Machine-learning estimates, not calculations

ML-predicted r²SCAN+rVV10 run on CaMg2N2 (0001) [P-3m1]/LiOH (001) [P4/nmm] finished: work of separation W_sep = 0.59 J/m2